compound, space group, system, theory, remark, result
CuAgAl, I4mm, -, ML-r2SCAN meta-GGA, -, compression modulus 125 GPa
TiCo2Ni6, C2/m, -, ML-r2SCAN meta-GGA, -, compression modulus 208 GPa
Sb2Mn2C3, #12, -, ML-r2SCAN meta-GGA, -, predicted VBM–CBM gap 0.00 eV
Ni3Cu/a-ZrO2 stack, -, -, ML-r2SCAN meta-GGA, a learned potential made the glass; this method failed a lab check, gate electrode EWF 4.30 eV
shcherbinaite-type V2O5 (001)/TiN (001) interface, -, -, ML-r²SCAN+rVV10 with HSE06 band edges, -, electron injection barrier 0.44 eV
CuTiTeO6, Cm, -, ML-r2SCAN meta-GGA, -, compression modulus 121 GPa
CsSiAsTe, P-1, "(-111) surface, from the bulk band edges", ML-r2SCAN meta-GGA, -, IP 3.98 eV
CoP3 skutterudite, -, "As-on-P substitution (As_P), at the defect's most favorable μ limit", ML-r²SCAN with HSE06 band edges, further charges may be stable, defect formation energy at mid-gap 0.16 eV
amorphous Te-Ti-Zr-Ta-O (cation ratio Te:Ti:Zr:Ta = 67:14:9:10), -, -, ML-r²SCAN with HSE06's shift, a learned potential made the glass; this method failed a lab check, predicted Tauc bandgap Eg 3.65 eV
KTa0.25Sb0.75O3/KTaO3 heterostructure on a (001) PbSnO3 substrate, -, -, an ML model of a dielectric-dependent hybrid + SOC, this method failed a lab check, conduction band offset of KTaO3 with respect to KTa0.25Sb0.75O3 1.22 eV
TiRu/ZnTe (001) contact, -, -, ML-r²SCAN with HSE06 band edges, this method failed a lab check, electron injection barrier 1.30 eV
In0.25Ga0.75As0.25Sb0.75/InP on GaSb(110), -, -, ML-HSE06 + SOC, this method failed a lab check, valence band offset of In0.25Ga0.75As0.25Sb0.75 with respect to InP 0.77 eV
SrCuO2(O2), P-1, -, ML-HSE06 hybrid DFT, -, electronic dielectric constant 3.96
BaRuCuInPb, #129, (104) facet, ML-r2SCAN meta-GGA, -, surface energy per unit area 0.77 J/m2
Ac2SiO5, #36, -, ML-r2SCAN meta-GGA, -, "isotopically pure average lattice thermal conductivity at 300 K (r2SCAN, BTE) 1.97 W/m-K"
amorphous Ge15Se50S35, -, -, ML-r²SCAN+rVV10, a learned potential made the glass, formation energy relative to the pure elements -0.05 eV per atom
NiAs2/β-Ga2O3 (001) contact, -, -, ML-r2SCAN meta-GGA, -, specific interface energy γi 1.69 J/m2
"R-3m Bi2Te3(0001) on I41md NbP(001), fit 2", -, -, ML-r²SCAN+rVV10, this method failed a lab check, interfacial work of separation 2.24 J/m2
RbCaVS4, #146, -, ML-r²SCAN+rVV10, -, compression modulus 25.9 GPa
SrOs2Ge2, #139, (101) facet, ML-DFT (PBEsol), -, surface energy per unit area 1.66 J/m2
TiAl(101) on WSi2(001) (molybdenum disilicide structure), -, -, ML-r²SCAN+rVV10, this method failed a lab check, interfacial work of separation 3.69 J/m2
Tl8FeRh7F48, P-1, -, ML-r²SCAN+U, -, predicted VBM–CBM gap 0.42 eV
In0.4375Ga0.5625As0.125P0.875/Si0.03125Ge0.96875 heterostructure on a (110) GaAs substrate, -, -, ML-HSE06 + SOC, this method failed a lab check, valence band offset of In0.4375Ga0.5625As0.125P0.875 with respect to Si0.03125Ge0.96875 -0.91 eV
In0.25Ga0.75As0.125Sb0.875/In0.75Al0.25As0.5625Sb0.4375 heterostructure on a (001) GaSb substrate, -, -, ML-HSE06 + SOC, this method failed a lab check, valence band offset of In0.25Ga0.75As0.125Sb0.875 with respect to In0.75Al0.25As0.5625Sb0.4375 0.33 eV